formula  space group  system  functional  result
Na₅Mn₈Al₁₂I₂₅  P1, no. 1  -  ML-r2SCAN+rVV10  electron mass (along c) 3.3 m_e
Mg2ZnSeTe2  Cmc21  at 300 K  ML-DFT-r2SCAN  frequency below which heat is carried (50%) 32.0 cm-1
TiRuAs  Pnma, no. 62  (100) surface  ML-DFT-r2SCAN  tensile surface stress averaged over directions -1.48 N/m
In3TaS4  I-43m  -  ML-DD-r2SCANH with spin-orbit coupling  excess of the least direct gap over the band gap by DD-r2SCANH 0.065 eV
RbS₃Br  P1̄, no. 2  -  ML-r2SCAN+SOC  conduction spin splitting coefficient α 0.0000 eV Å
In₅Rh₄Pt  P4/mmm, no. 123  -  ML-DFT-r2SCAN  cohesive energy 4.41 eV/atom
BaPd₂As₂  P4/nmm, no. 129  -  ML-DFT-r2SCAN  absorption of a small sphere in water (700 to 1350 nm) 6.87 μm²/μm³
NbTiIn  Imma, no. 74  -  ML-DFT-r2SCAN  reflectance (650 nm) 55.1 %
LaNi5Be4  P31m  -  ML-DFT-r2SCAN  cohesive energy 4.54 eV/atom
Cs₆Rb₆CaSc₁₀Nb  C2/m, no. 12  -  ML-r2SCAN+rVV10  interband ε2 (5 eV) 1.65
Y₂MgPd₂  Immm, no. 71  -  ML-DFT-r2SCAN  highest plasma frequency 4.92 eV
TiRe₃N₆  P6₃/mcm, no. 193  -  ML-DFT-r2SCAN  cohesive energy 6.06 eV/atom
AgHg₂GaSe₂S₂  Cm, no. 8  temp. 300 K  ML-r2SCAN+rVV10  lattice thermal diffusivity 0.295 mm²/s
NbZnAl  Cmcm  -  ML-DFT-r2SCAN  states at Fermi level 0.242 per eV per atom
Mg₂₄Mn₄TiV₃O₃₂  C2/m, no. 12  -  ML-r2SCAN+U  magnetisation 0.005 T
KO₄H₅  P2₁/c, no. 14  -  ML-DFT-r2SCAN  ionic permittivity 3.44